Surrogate-model predictions

| crystal | theory | remark | ideal work of separation [J/m^2] |
|---|---|---|---|
| fcc Cu(111) on an α-Th(110) substrate | estimated r2SCAN+rVV10 | - | 2.7 |
| cubic NbC(100) on a hexagonal Co(10-10) substrate | estimated r2SCAN+rVV10 | - | 2.8 |
| cubic GaSb(110) on a tetragonal Ba3SiO5(112) substrate | estimated r2SCAN+rVV10 | - | 0.4 |
| tetragonal Ta4N5(100) on a tetragonal Ba2ZnN2(101) substrate | estimated r2SCAN+rVV10 | this method failed a lab check: work of separation | 2.3 |
| B2 TiTc(110) on a tetragonal WB(112) substrate | estimated r2SCAN+rVV10 | - | 5.2 |
| Cd(0001) on PtCoO2(11−20) (delafossite structure) | estimated r2SCAN+rVV10 | this method has passed no lab check, and failed one on pairs that react | 1.8 |
| orthorhombic Co2Si(100) on a tetragonal ZrH2(101) substrate | estimated r2SCAN+rVV10 | - | 3.3 |
| NaCl-type HoAs(100) on a tetragonal NbAs(001) substrate | estimated r2SCAN+rVV10 | - | 2.4 |
| tetragonal PdHg(101) on an α-CdP2(010) substrate | estimated r2SCAN+rVV10 | this method failed a lab check: work of separation | 0.9 |
| Fm-3m Ir(100) on I4/mmm MoSi2(001) | estimated r2SCAN+rVV10 | - | 5.3 |
| α-Ti3AlC2(0001) on an orthorhombic CaTi2O4(021) substrate | estimated r2SCAN+rVV10 | - | 3.3 |
| hexagonal C(0001) on a fcc Co(100) substrate | estimated r2SCAN+rVV10 | - | 0.7 |